At the ML-DFT-r2SCAN level, Zr6OTe (P4mm) shows a Poisson's ratio ν of 0.328.
At the ML-DFT-r2SCAN level, Mg2GaSn (P2_1/m) shows a Poisson's ratio ν of 0.310.
According to ML-DFT-r2SCAN, MgCu5Hg (P4/mmm) has a Poisson's ratio ν of 0.381.
At the ML-DFT-r2SCAN level, Hf8MgBi7P16 (Fm-3m) shows a Poisson's ratio ν of 0.280.
According to ML-DFT-r2SCAN, YAl(AsO4)2 (I-4m2) has a Poisson's ratio ν of 0.310.
According to ML-DFT-r2SCAN, Y4Ag2InZr (R-3m) has a Poisson's ratio ν of 0.304.
At the ML-DFT-r2SCAN level, La2CuAu4Al3 (P-4m2) shows a Poisson's ratio ν of 0.389.
At the ML-DFT-r2SCAN level, Nd3Al2Ge4Pd4C (Immm) shows a Poisson's ratio ν of 0.300.
At the ML-r²SCAN+rVV10 level, CuN3H6S3I (P2_12_12_1) shows a Poisson's ratio ν of 0.287.
At the ML-r²SCAN+rVV10 level, La5Pb2Sb (Pbam) shows a Poisson's ratio ν of 0.274.
According to ML-DFT-r2SCAN, Sc6Fe5Si (Cmmm) has a Poisson's ratio ν of 0.324.
According to ML-DFT-r2SCAN, BaSc3CN2 (P-31m) has a Poisson's ratio ν of 0.248.
According to ML-DFT-r2SCAN, Be4N2S (Cmcm) has a Poisson's ratio ν of 0.219.
According to ML-DFT-r2SCAN, Ca2Pt2ZnC (Ibam) has a Poisson's ratio ν of 0.347.
According to ML-DFT-r2SCAN, Ge4GaLiO2 (P-6m2) has a Poisson's ratio ν of 0.236.
According to ML-DFT-r2SCAN, YbAuGa (Pnma) has a Poisson's ratio ν of 0.317.
At the ML-DFT-r2SCAN level, La2Co2Ag3B4 (Fmmm) shows a Poisson's ratio ν of 0.303.
According to ML-DFT-r2SCAN, Sc2Ru5ZnB2 (P4/mbm) has a Poisson's ratio ν of 0.309.
At the ML-r²SCAN+rVV10 level, Ti(NH3)F4 (P2_1) shows a Poisson's ratio ν of 0.260.
According to ML-DFT-r2SCAN, ZrMo2C3 (Immm) has a Poisson's ratio ν of 0.238.
At the ML-DFT-r2SCAN level, Hg2S2O7 (P-1) shows a Poisson's ratio ν of 0.327.
According to ML-DFT-r2SCAN, CaCu9Pt12O2 (P2/c) has a Poisson's ratio ν of 0.365.
According to ML-DFT-r2SCAN, SrYMg9Si3P3 (Pnma) has a Poisson's ratio ν of 0.204.
According to ML-DFT-r2SCAN, Cr3Ni2Sn (Fd-3m) has a Poisson's ratio ν of 0.276.